Compound  Symmetry  System  Theory  Remark  Result
monoclinic Na$_2$Zr$_2$TaRuO  C2/m  -  ML-DFT (r2SCAN)  -  estimated VBM–CBM gap 0.00 eV
monoclinic Ca$_3$Ga$_2$O$_6$  P2$_1$/c  -  ML-DFT (r2SCAN)  -  effective mass of electrons 0.45 m0
tetragonal MnNi$_2$RhN  P4/mmm  -  ML-DFT (r2SCAN)  -  estimated VBM–CBM gap 0.00 eV
amorphous Sb53H28B12O7 at 2.209 g/cm³  -  -  ML-r²SCAN+rVV10  a learned potential made the glass  E 52.0 GPa
Sr0.5Ca0.5HfO3/BaSnO3 on Ca0.5Pb0.5SnO3(001)  -  -  an ML model of a dielectric-dependent hybrid+SOC  this method failed a lab check  valence band lineup (Sr$_{0.5}$Ca$_{0.5}$HfO$_3$ measured from BaSnO$_3$) 0.20 eV
monoclinic BiTeS(51$\bar{2}$)  C2/m  from the bulk band edges  ML-hybrid DFT (HSE06)  -  ionization potential (IP) 5.12 eV
Li2CaNiH8  P-3m1  -  ML-hybrid DFT (HSE06)  -  estimated VBM–CBM gap 1.30 eV
P-3m1 SiTe2(10-10) on Pbcn CaB2O4(001)  -  -  ML-r²SCAN+rVV10  this method failed a lab check  separation work 0.23 J m⁻²